Surrogate-model predictions

Ta₂N(112̄1̄) [P3̄1m] on top of ErAs(100) [Fm3̄m]
functional: surrogate r2SCAN+rVV10
work of separation: 2.28 J/m²

Ni₃Si(110) [Pm3̄m] on top of AlSb(110) [F4̄3m]
functional: surrogate r2SCAN+rVV10
remark: this method failed a lab check: work of separation
work of separation: 3.07 J/m²

P63/mmc Er(0001) on P42/mnm TaO2(110)
functional: surrogate r2SCAN+rVV10
work of separation: 3.28 J/m²

Im-3m W(110) on P-3m1 La2O3(01-11)
functional: surrogate r2SCAN+rVV10
remark: this method failed a lab check: work of separation
work of separation: 1.5 J/m²

HfMo₂(110) [Fd3̄m] on top of Os(0001) [P6₃/mmc]
functional: surrogate r2SCAN+rVV10
work of separation: 5.41 J/m²

YPd₃(110) [Pm3̄m] on top of VN(100) [Fm3̄m]
functional: surrogate r2SCAN+rVV10
work of separation: 2.27 J/m²

Ag(001) on an InTaO₄(1̄11) substrate
functional: surrogate r2SCAN+rVV10
remark: this method failed a lab check: a work of adhesion's change between two substrates
work of separation: 0.82 J/m²

ZnS(0001)A [P6₃mc] [4H polytype] on top of CdCl₂(0001) [R3̄m]
functional: surrogate r2SCAN+rVV10
work of separation: 0.21 J/m²

Mo₃Ga(100) [Pm3̄n] on top of PbF₂(111) [Fm3̄m]
functional: surrogate r2SCAN+rVV10
remark: this method failed a lab check: work of separation
work of separation: 1.07 J/m²

HoRh(110) [Pm3̄m] on top of Rb₂P₃(001) [Fmmm]
functional: surrogate r2SCAN+rVV10
remark: this method failed a lab check: work of separation
work of separation: 0.8 J/m²

Y(0001) on C(0001) (graphite structure)
functional: surrogate r2SCAN+rVV10
remark: this method failed its lab check
work of separation: 1 J/m²

Ir₂Si(100) [Pnma] on top of Cu₃Al(001) [Pmmn]
functional: surrogate r2SCAN+rVV10
work of separation: 3.92 J/m²

I4/mmm TiGa3(112) on Fm-3m LaMg3(110)
functional: surrogate r2SCAN+rVV10
work of separation: 2.09 J/m²

Sr(111) on a Ta₂B(101) substrate
functional: surrogate r2SCAN+rVV10
remark: this method has passed no lab check, and failed one on pairs that react
work of separation: 2.11 J/m²

TbHg(100) [Pm3̄m] on top of ScNiSb(100) [F4̄3m]
functional: surrogate r2SCAN+rVV10
remark: this method failed a lab check: work of separation
work of separation: 2.32 J/m²

La(111) [Fm3̄m] on top of NbAu₂(112̄0) [P6/mmm]
functional: surrogate r2SCAN+rVV10
work of separation: 3.09 J/m²

MgAu(110) [Pm3̄m] on top of KNdTe₂(101̄1) [R3̄m]
functional: surrogate r2SCAN+rVV10
remark: this method failed a lab check: work of separation
work of separation: 0.54 J/m²

TiAl₃(112) [I4/mmm] on top of Sr₂NI(101̄4) [R3̄m]
functional: surrogate r2SCAN+rVV10
remark: this method failed a lab check: work of separation
work of separation: 0.85 J/m²

Si(110) [Fd3̄m] on top of BaSrTi₂O₆(100) [I4mm] [perovskite (110)]
functional: surrogate r2SCAN+rVV10
work of separation: 1.77 J/m²

Pm-3m HoMg(100) on Pm-3m NbIr3(110)
functional: surrogate r2SCAN+rVV10
work of separation: 4.81 J/m²

Re(0001) [P6₃/mmc] on top of Pt₃Si(110) [C2/m]
functional: surrogate r2SCAN+rVV10
work of separation: 4.67 J/m²

AuZn(110) [Pm3̄m] on top of Li(110) [Im3̄m]
functional: surrogate r2SCAN+rVV10
work of separation: 2.12 J/m²

Ti₃AlN(100) [Pm3̄m] on top of Bi(011̄2) [R3̄m]
functional: surrogate r2SCAN+rVV10
work of separation: 1.74 J/m²

Pt₅Se₄(001) [P2₁/c] on top of TmNiSb(100) [F4̄3m]
functional: surrogate r2SCAN+rVV10
remark: this method failed a lab check: work of separation
work of separation: 1.92 J/m²